Approximate values: calculated results with some random noise added.

For aluminum interstitial migration in zinc blende boron nitride (F$\bar{4}$3m, no. 216, 1+ charge state) (remark: At the highest saddle the closed shell isn't the lowest electronic state), we find the approximate hybrid DFT (HSE06) E$_{mig}$ for 3D diffusion to be 4.3 eV.
Applied to nickel interstitial migration in zinc blende ZnTe (F$\bar{4}$3m, no. 216, neutral charge state), approximate hybrid DFT (HSE06) gives the E$_{mig}$ for 3D diffusion as 0.7 eV.
The approximate DFT (r2SCAN) result for the ΔE relative to the closest pair (lowest found, q = -1, d = 4.34 Å) of a carbon-for-oxygen substitution neighboring a germanium-for-gallium substitution in beta-gallia is about 1.02 eV.
Based on approximate hybrid DFT (HSE06), the (0/-2) CTL above the VBM for a phosphorus-for-silicon substitution neighboring a fluorine interstitial defect in α-quartz silicon(IV) oxide (remark: P_Si–F_i(0) is lower with its parts further apart; the host may rearrange around P_Si–F_i(-2)) is estimated at about 5.69 eV.
Approximate hybrid DFT (HSE06) (+1/0) CTL above the VBM for an aluminum-for-gallium substitution neighboring a phosphorus-for-nitrogen substitution in hexagonal gallium mononitride: about 0.1 eV.
The approximate PBE0 value of the E$_b$ for N$_{O}^{+3}$ + H$_{i}^{+1}$ → (N$_{O}$-H$_{i}$)$^{+4}$ (positive if bound) for a nitrogen-for-oxygen substitution neighboring a hydrogen interstitial defect in α-aluminium oxide (R$\bar{3}$c, no. 167) (remark: N_O–H_i(+4) may not be converged; the host may rearrange around N_O–H_i(+4)) is about -1.2 eV.
Our approximate hybrid DFT (HSE06) estimate of the metastable (0/-1) CTL below the CBM for a fluorine-for-oxygen substitution in α-aluminium oxide is about 1.56 eV.
Approximate HSE06 + SOC puts the conduction band offset ΔE$_c$ (positive if lower in MgS$_{0.375}$Te$_{0.625}$) for the MgS$_{1-x}$Te$_x$ (x = 0.625)/AlSb heterojunction, strained to AlSb (110) (remark: this method failed a lab check: barrier for electrons) at 0.30 eV.
Checked the approximate r²SCAN+rVV10 with HSE06 band edges valence band offset ΔE$_v$ (positive if lower in SnSe$_2$) for the SnSe$_2$/WTeSe vdW heterojunction (remark: this method failed a lab check: barrier for holes) and got 0.82 eV.
